Estimated by a model fitted to DFT

Crystal; Symmetry; System; Theory; Remark; Transition level above valence band (+2/0) [eV]
monoclinic HfO2; P21/c; As on O's site next to Nb on Hf's site; surrogate HSE06; shallow levels aren't counted; 2.09